Machine-learning estimates, not calculations

1. Fm-3m CaSe(100) on Pm-3m BaSnO3(110): surrogate r²SCAN+rVV10 interfacial work of separation 0.85 J/m^2
2. P-31m Ta2N(10-10) on P63mc ZnO(10-10): surrogate r²SCAN+rVV10 (remark: this method failed a lab check: work of separation) interfacial work of separation 2.73 J/m^2
3. P4/mmm CoPt(100) on Pnma LaAsTe(100): surrogate r²SCAN+rVV10 (remark: this method failed a lab check: work of separation) interfacial work of separation 2.39 J/m^2
4. R-3m PtCoO2(0001) on I41md NbP(103): surrogate r²SCAN+rVV10 interfacial work of separation 5.08 J/m^2
5. TiC(100) (Fm-3m) grown on HfN(100) (Fm-3m): surrogate r²SCAN+rVV10 interfacial work of separation 4.8 J/m^2
6. film of Sc(0001) on Ta2Si(112): surrogate r²SCAN+rVV10 (remark: this method has passed no lab check, and failed one on pairs that react) interfacial work of separation 3.78 J/m^2
7. HfB2(0001) (P6/mmm) grown on Hf(0001) (P63/mmc): surrogate r²SCAN+rVV10 interfacial work of separation 8.15 J/m^2
8. Zr2Si(101) (I4/mcm) grown on TiC(100) (Fm-3m): surrogate r²SCAN+rVV10 interfacial work of separation 2.49 J/m^2
9. film of Ru(0001) on NbO(110): surrogate r²SCAN+rVV10 (remark: this method has passed no lab check, and failed one on pairs that react) interfacial work of separation 3.71 J/m^2
10. R-3 ZnSnF6(11-20) on P42/mnm TiO2(100): surrogate r²SCAN+rVV10 interfacial work of separation 1.07 J/m^2
11. HoHg(111) (Pm-3m) grown on Ta2GaC(0001) (P63/mmc): surrogate r²SCAN+rVV10 interfacial work of separation 3.31 J/m^2
12. LiPd(10-11) (P-6m2) grown on Ga2O3(01-12) (R-3c): surrogate r²SCAN+rVV10 (remark: this method failed a lab check: work of separation) interfacial work of separation 1.98 J/m^2